Estimates from a network trained on simulations for possibly hypothetical materials (not first-principles results):

ML-r2SCAN run on C₉Cr₆Mn₄Mo₂ in R-3m, no. 166, (10-11) slab finished: surface energy = 2.34 J/m2
ML-LDA run on CaSi₂Y in Cmcm, no. 63, (150) slab finished: surface energy = 1.07 J/m2
ML-r2SCAN run on CoGe₆Pr in P4/mmm, no. 123, (103) slab finished: surface energy = 0.79 J/m2
ML-r2SCAN+rVV10 run on BaSe₄SnZn in Pnnm, no. 58, (100) slab finished: surface energy = 0.43 J/m2
ML-r2SCAN run on Li₂Rh₁₀Zn₃ in I4/m, no. 87, (001) slab finished: surface energy = 1.92 J/m2
ML-r2SCAN run on AlMgZr₃ in Cmcm, no. 63, (010) slab finished: surface energy = 1.37 J/m2
ML-r2SCAN run on Co₄I₇Ni₁₂Pd₂₁Zn₄ in P2, no. 3, (001) slab finished: surface energy = 0.03 J/m2
ML-r2SCAN run on As₂₄Ge₁₅HfMg₁₅P₈Zn in P1, no. 1, (01-1) slab finished: surface energy = 0.73 J/m2
ML-r2SCAN run on CrCoNiSn in F-43m, (331) surface finished: surface energy = 1.87 J/m2
ML-r2SCAN run on C₃TiV₂ in C2/m, no. 12, (10-1) slab finished: surface energy = 1.46 J/m2
ML-r2SCAN run on Mg₃TaTe₄ in P-43m, no. 215, (100) slab finished: surface energy = 0.27 J/m2
ML-r2SCAN run on NaTe₄Y₂ in R-3m, no. 166, (10-14) slab finished: surface energy = 0.27 J/m2